Surrogate-model predictions

When a complex of Se on the O site and a F interstitial in monoclinic HfO2 [P21/c, No. 14] is calculated with ML-HSE06, the pairing energy for (Se_O–F_i)^••••• from Se_O^•••• + F_i^• (energy released on pairing) is 2.52 eV.